The Y–Ga exchange defect in YGa₃O₆ [P6₃/mmc, #194] (charge: 0) was studied in ML-r²SCAN, where its energy to exchange two nearby atoms equals 1.5 eV.

a Ba₀.₅Pb₀.₅Hf₀.₂₅Ge₀.₇₅O₃/KNb₀.₂₅Ta₀.₇₅O₃ heterostructure on a (001) SrTiO₃ substrate was studied in an ML model of a dielectric-dependent hybrid + spin-orbit coupling (remark: this method failed a lab check), where its electron barrier from the first layer into the second equals -0.5 eV.

The (111̄) facet of BaMgRh₃PtBi₄ [P1̄, #2] was studied in ML-r2SCAN+rVV10, where its work function equals 3.8 eV.

Within an ML model of a dielectric-dependent hybrid + spin-orbit coupling, a KTaO₃/SrGe₀.₂₅Zr₀.₇₅O₃ heterostructure on a (001) LaGaO₃ substrate (remark: this method failed a lab check) is found to have an electron barrier from the first layer into the second of 2.3 eV.

Within ML-HSE, As on Se's site in Na2PtSe2 [Cmc21] (remark: further charges may be stable) is found to have a transition level above valence band (0/-1) of 1.1 eV.

Be₂(BiF₄)F₃ [P2₁/c, #14] was studied in ML-r²SCAN, where its electronic permittivity by r2SCAN equals 2.3.

Within ML-r2SCAN+rVV10, amorphous Hf₁₈.₂Al₁₆La₂.₂O₆₃.₆ (remark: a learned potential made the glass) is found to have a formation energy of -3.5 eV/atom.

Sr₅Hf₉ [R3̄m, #166] was studied in ML-r²SCAN, where its phonon-limited resistivity at 300 K equals 108 μΩ cm.

Y2Cu3BiO [P42/mmc] was studied in ML-r2SCAN+rVV10, where its predicted band gap equals 0.0 eV.

Within ML-HSE, the (100) facet of SnMoF₅ [C2/c, #15] (from the bulk band edges) is found to have an ionization energy of 6.3 eV.

Within ML-r2SCAN+U, the (010) surface of Si4Ni2SbP3Se20 [P21/c] is found to have a surface energy of 0.1 J/m2.

a Cd₀.₅₆₂₅Zn₀.₄₃₇₅Se/Zn₀.₃₇₅Cd₀.₂₅Mg₀.₃₇₅Se heterostructure on a (001) Zn₀.₃₇₅Cd₀.₆₂₅Se substrate was studied in ML-HSE06 + spin-orbit coupling (remark: this method failed a lab check), where its hole barrier from the first layer into the second equals 0.3 eV.

The point defect Pt_Ga in K₆Na₃GaSb₄ [P6₃/mmc, #194] (in the growth environment that most promotes this defect) was studied in ML-r2SCAN+rVV10 with HSE06 band edges (remark: further charges may be stable), where its formation energy with Fermi level in mid gap equals 1.3 eV.

a GaN channel with a Be₀.₉Ge₀.₁O₁.₁ dielectric was studied in ML-r2SCAN with hybrid band edges (remark: a learned potential made the glass; this method failed a lab check), where its electron barrier equals 2.6 eV.

The point defect V_Ge⁰ in Sr₃GeO₂(PO₄)₂ [P2₁/m, #11] (in the germanium-rich limit) was studied in ML-r²SCAN, where its defect formation energy equals 8.9 eV.

amorphous arsenic-antimony-phosphorus-selenium (10 at.% As, 44 at.% Sb, 11 at.% P and 35 at.% Se) was studied in ML-r2SCAN with HSE06's shift (remark: a learned potential made the glass; this method failed a lab check), where its predicted Tauc gap equals 0.6 eV.

RbTl₂CdCl₅ [Immm, #71] was studied in ML-r2SCAN+rVV10, where its mean electron mass equals 0.6 m_e.

Within ML-RPBE, the (112) surface of Zr6AlSnPb3 [I4/mmm] is found to have an adsorption energy of HCOO by RPBE of -3.2 eV.

Within ML-r²SCAN, LaHgO2Cl [P21/m] (remark: without LO-TO splitting) is found to have a top optical phonon of 579 cm-1.

the Ti₂N–AlAs(001) interface was studied in ML-r²SCAN, where its interface energy equals 1.1 J/m².

Within ML-r2SCAN+rVV10, CaBi₂Se₄ [Cmcm, #63] is found to have a predicted band gap of 1.0 eV.

Fd-3m CoCr2O4(100) on Pm-3m BaSnO3(100) was studied in ML-r2SCAN+rVV10 with HSE06 band edges, where its valence offset (film less substrate) equals 0.8 eV.

Within ML-r²SCAN, the (100) facet of BaMgBeTe₃ [Cmcm, #63] is found to have a surface energy of 0.3 J/m2.

Within ML-r²SCAN, the (011) facet of Y₃ScSi₄As₄O₈ [Cm, #8] (from the bulk band edges) is found to have an ionization energy of 5.0 eV.

Within ML-r²SCAN, Co alloyed with Te (T = 550 K) is found to have a free energy of segregation to grain boundaries of -0.9 eV.

F on Se's site in RhPSe [P213] (in the growth that favours it most) was studied in ML-r2SCAN with HSE06 band edges (remark: further charges may be stable), where its formation energy with Fermi level in mid gap equals 1.8 eV.

amorphous tin-silicon (35 at.% Sn and 65 at.% Si) was studied in ML-r2SCAN with HSE06's shift (remark: a learned potential made the glass; this method failed a lab check), where its predicted Tauc gap equals 0.8 eV.

Within ML-HSE, Te₂Tc₃O₈ [P2/m, #10] is found to have an energy of formation of -1.2 eV/atom.

Within ML-r²SCAN, the V₃Sn–GaAs(110) interface is found to have an interface energy of 0.7 J/m².

the Pd₂As–Ge(110) interface was studied in ML-r²SCAN, where its interface energy equals 0.3 J/m².

Within ML-GGA-PBEsol, Sc4SnSbN [Cmcm] is found to have a phonon-limited resistivity at 300 K of 62 μΩ cm.

Within ML-r2SCAN+rVV10 with HSE06 band edges, the point defect Sr_Ca in Sr₂CaTe₃ [P3̄m1, #164] (in the growth environment that most promotes this defect) (remark: further charges may be stable) is found to have a formation energy with Fermi level in mid gap of 0.0 eV.